Cs2SnCl6 (Fm-3m, no. 225), (110) surface plane, from the bulk band edges; ML-HSE06; ionisation energy: 8.32 eV
Sc2O2(O2) (P-3m1); ML-r²SCANh; optical permittivity ε_opt: 3.84
RbErS2 (R-3m, no. 166), (01-12) surface plane, from the bulk band edges; ML-HSE06 (remark: 4f levels left out); ionisation energy: 5.21 eV
C-type lutetium oxide (100) with an α-Th(111) overlayer; ML-r²SCAN+rVV10 (remark: this method failed a lab check); work of separation: 1.84 J/m^2